Formula, Symmetry, Case, Method, Remark, Result
trigonal Sr3Rh6Te2Zn, "P-3m1, no. 164", -, ML-DFT-r2SCAN, -, average volume per atom 21.1 Å^3/atom
monoclinic Zr5As10O28F14, "C2/m, no. 12", -, ML-r2SCAN+rVV10, -, crystal density 3.96 g/cm3
monoclinic WO2(PbO3), "P21/c, no. 14", -, ML-r2SCAN+rVV10, -, ratio of bulk modulus to shear modulus 2.19
orthorhombic ZrTi3N2, "Amm2, no. 38", -, ML-DFT-r2SCAN, -, average speed of sound 5.01 km/s
orthorhombic YSiAs6Pd10, "Cmcm, no. 63", -, ML-DFT-r2SCAN, -, vibrational Helmholtz energy A_vib at 1000 K -442 meV per atom
monoclinic Mg2Fe3Ga2, "C2/m, no. 12", -, ML-DFT-r2SCAN, -, −ε′/ε″ (633 nm) 0.13
C2/m As2Te3(001) on I41/a BaMoO4(101), -, -, ML-r2SCAN+rVV10 with HSE06 band edges, -, conduction band discontinuity ΔEc (positive if higher in As2Te3) -2.29 eV
BaCrCo2, R-3m, -, ML-DFT-r2SCAN, -, reflectivity at the dip wavelength 46.2 %
SrFe2SiC, Cmcm, -, ML-r2SCAN+rVV10, -, magnetic moment 0.000 μB/atom
AlO(NO3), Pnma, -, ML-r2SCAN+U and HSE06, -, ionic dielectric constant 2.82
"Si0.09375Ge0.90625/Ga heterostructure, coherently strained to (001)-oriented GaAs", -, -, ML-HSE06 with spin–orbit coupling, -, predicted band gap Eg of Si0.09375Ge0.90625 0.78 eV
monoclinic SnGeBiSO3, "Cm, no. 8", -, ML-r2SCAN+rVV10, -, universal elastic anisotropy (AU) 3.2
cubic CdZn3S4, "P-43m, no. 215", -, ML-DFT-r2SCAN, -, maximum longitudinal piezoelectric voltage coefficient 31 mV m/N
orthorhombic Ni5V(BiO4)6, "P212121, no. 19", -, ML-r2SCAN+U, -, volume scaling exponent of the magnetic moment 0.42
Cd4Se3S, Pmm2, "interstitial Se, in the growth that favours it most", ML-r2SCAN+rVV10 with HSE06 band edges, further charges may be stable, defect formation energy at the valence band maximum (q = +2) 1.20 eV
Ca3TiS5, I4/mcm, "neutral Ti vacancy, Ti-rich", ML-r2SCAN+rVV10, -, ΔM_tot 0.00 μ_B